Surrogate-model predictions

ML-estimated r²SCAN gives P interstitial migration in Ge (q = +3) a migration barrier of 1.03 eV.

ML-r²SCAN predicts that Sn interstitial migration in bixbyite Sc2O3 in No. 206 (q = +4) has a migration barrier of 2.16 eV.

estimated r²SCAN gives Fe interstitial migration in GaAs (q = 0) a migration barrier of 0.57 eV.

surrogate HSE06 gives F migration by the vacancy mechanism in TiO2 in I41/amd (anatase, on O's site, paired with a vacancy of O, charge +3) a migration barrier of 1.3 eV.

surrogate HSE06 predicts that vacancy-mediated Nb diffusion on the Al sublattice in θ-Al2O3 in No. 12 (q = -1) has a migration barrier of 2.8 eV.

ML-predicted r²SCAN gives vacancy-mediated W diffusion on the Si sublattice in Si (q = +2) a migration barrier of 1.97 eV.

ML-estimated r²SCAN gives As interstitial migration in rhombohedral LiTaO3 in No. 161 (q = +1) a migration barrier of 0.98 eV.

ML-r²SCAN gives La interstitial migration in rutile GeO2 in No. 136 (q = +3) a migration barrier of 1.72 eV.

surrogate r²SCAN predicts that Co interstitial migration in ZnTe (q = -1) has a migration barrier of 0.51 eV.

surrogate r²SCAN gives vacancy-mediated Bi diffusion on the Co sublattice in hcp Co in No. 194 a migration barrier of 1.08 eV.

ML-predicted HSE06 gives vacancy-mediated Nb diffusion on the Mg sublattice in MgO (q = +1) a migration barrier of 3.55 eV.

surrogate r²SCAN predicts that S interstitial migration in cuprite Cu2O in No. 224 (q = -2) has a migration barrier of 0.37 eV.

surrogate r²SCAN gives Ga interstitial migration in AlAs (q = 0) a migration barrier of 1.29 eV.

surrogate r²SCAN predicts that vacancy-mediated Re diffusion on the Ga sublattice in GaSb (q = 0) has a migration barrier of 1.83 eV.

ML-estimated r²SCAN predicts that Co interstitial migration in ZnSe (q = +1) has a migration barrier of 0.44 eV.

ML-predicted r²SCAN gives vacancy-mediated Cu diffusion on the Cd sublattice in CdTe (q = -1) a migration barrier of 1.34 eV.

ML-predicted r²SCAN gives vacancy-mediated Cu diffusion on the N sublattice in WC-type TaN in No. 187 a migration barrier of 4.73 eV.

ML-predicted r²SCAN gives Bi interstitial migration in rutile SnO2 in No. 136 (q = +5) a migration barrier of 1.72 eV.

ML-estimated HSE06 gives Mn migration by the interstitial mechanism in Si2N2O in Cmc21 (orthorhombic, charge +1) a migration barrier of 0.36 eV.

ML-predicted r²SCAN predicts that Te migration by the vacancy mechanism in ZnO in P63mc (wurtzite, on O's site, paired with a vacancy of O, charge 0) has a migration barrier of 2.78 eV.

ML-r²SCAN gives N interstitial migration in InP (q = -1) a migration barrier of 1.6 eV.

ML-estimated r²SCAN gives Ta migration by the interstitial mechanism in GaN in P63mc (wurtzite, charge +5) a migration barrier of 1.84 eV.

ML-r²SCAN predicts that C migration by the interstitial mechanism in La2O3 in P-3m1 (hexagonal, charge 0) has a migration barrier of 1.64 eV.

ML-r²SCAN gives Sb migration by the interstitial mechanism in LaAlO3 in R-3c (rhombohedral, charge +5) a migration barrier of 2.98 eV.